Task: estimate the ML-r2SCAN result for LuPb on amorphous ZrO2 with 7 O/nm² between them (remark: a learned potential made the glass; this method failed a lab check).
Answer: metal gate effective work function 3.69 eV

Q: What does ML-r2SCAN+rVV10 with HSE06 band edges give for rhombohedral KTbS2(0001)/cubic GeTe(110) (remark: 4f levels left out)?
A: The barrier height for holes going from KTbS2 to GeTe is 0.04 eV.